These calculated values have been blurred a little, so none is exact

When La on Hf's site next to W on Hf's site in monoclinic HfO2 in P21/c is calculated with approximate HSE06, the (2+/+) defect level above the top of the valence band is 0.14 eV.
When interstitial tin (Sn_i) diffusion in ordered zinc-blende In0.5Ga0.5As (+2 charge state) is calculated with approximate r2SCAN (remark: In r2SCAN a form with the displaced host atom further from the guest, or the host further rearranged, lies up to 0.1 eV below the lowest compact form), the barrier to migration along the (0 0 1) plane is 0.16 eV.
When interstitial iron (Fe_i) diffusion in monoclinic zirconia (neutral, unpaired electrons: 2) is calculated with approximate r2SCAN, the barrier to migration along the (1 0 0) plane is 2.12 eV.
When interstitial phosphorus (P_i) diffusion in corundum alumina (-1 charge state) is calculated with approximate r2SCAN, the migration barrier in all three dimensions is 1.53 eV.
When As on Si's site next to interstitial Ni in diamond cubic Si in Fd-3m is calculated with approximate HSE06, the complex binding energy (As_Si^• + Ni_i^× -> (As_Si-Ni_i)^•, positive if bound) is 0.18 eV.
We ran approximate HSE06 on N on As's site next to Zn on Ga's site in zinc-blende GaAs in F-43m and found that its complex binding energy (Fermi energy at the valence band edge, positive if bound) is 0.18 eV.
When V_O-La_Zr in ordered Hf0.5Zr0.5O2 in Pc (an ordered alloy) is calculated with approximate HSE06, the (2+/+) defect level below the bottom of the conduction band is 5.03 eV.
We ran approximate HSE06 on Sc_Al-Li_Al in wurtzite aluminum nitride in P63mc and found that its complex binding energy (Li_Al^× + Sc_Al^× -> (Li_Al-Sc_Al)^×, positive if bound) is 0.56 eV.
We ran approximate HSE06 on C_N-C_N in sinoite (disilicon dinitride oxide) and found that its (2+/0) defect level above the top of the valence band is 0.33 eV.
When V_Si-S_C in 4H-silicon carbide is calculated with approximate HSE06 (remark: S_C–v_Si can rearrange into a lower defect), the (+/0) defect level above the top of the valence band is 0.93 eV.
We ran approximate HSE06 on Ti_In-C_O in bixbyite indium oxide in Ia-3 and found that its (2+/+) defect level above the top of the valence band is 2.57 eV.
We ran approximate HSE06 on N_O-La_Hf in hafnium silicate (HfSiO4) in I41/amd (remark: La_Hf–N_O(+4) may not be converged; the host may rearrange around La_Hf–N_O(+4); N_O(+5) may not be converged; the host may rearrange around N_O(+5)) and found that its complex binding energy (Fermi energy at the valence band edge, positive if bound) is 1.02 eV.
We ran approximate HSE06 on V_C-Mg_C in carbon (C) in Fd-3m and found that its complex binding energy (Mg_C′ + V_C^× -> (Mg_C-V_C)′, positive if bound) is 8.6 eV.
We ran approximate HSE06 on Si_Ga-Hf_Ga in β-gallium oxide and found that its complex binding energy (neutral pair from neutral constituents, positive if bound) is -0.21 eV.
We ran approximate r2SCAN on interstitial aluminum (Al_i) diffusion in cuprite cuprous oxide (+1 charge state) (remark: The r2SCAN search in the smaller supercell gave a path whose top lies 0.6 eV above this path's highest saddle in that same cell; r2SCAN's barrier changed by +0.35 eV from the smaller supercell to the larger, so it may not be converged in the cell's size; In r2SCAN a form with the displaced host atom further from the guest, or the host further rearranged, lies up to 0.2 eV below the lowest compact form) and found that its migration barrier in all three dimensions is 0.66 eV.
We ran approximate HSE06 on V_Ga-W_In in IGZO (InGaZnO4) in P2/m (an ordered alloy) (remark: W_In–v_Ga can rearrange into a lower defect; v_Ga can rearrange into a lower defect) and found that its complex binding energy (W_In^•• + V_Ga′′′ -> (W_In-V_Ga)′, positive if bound) is 2.18 eV.
When V_O-Si_Sc in bixbyite scandium oxide is calculated with approximate HSE06, the complex binding energy (Si_Sc′ + V_O^× -> (Si_Sc-V_O)′, positive if bound) is 1.16 eV.
When N_i-In_Ga in wurtzite gallium nitride in P63mc is calculated with approximate HSE06, the complex binding energy (In_Ga^× + N_i^• -> (In_Ga-N_i)^•, positive if bound) is -0.31 eV.
When interstitial sulfur (S_i) diffusion in rhombohedral lanthanum aluminate (+2 charge state) is calculated with approximate r2SCAN, the migration energy along [1 2 -1] is 1.85 eV.
We ran approximate HSE06 on P_In-C_P in ZB indium phosphide and found that its (0/-) defect level above the top of the valence band is 1.38 eV.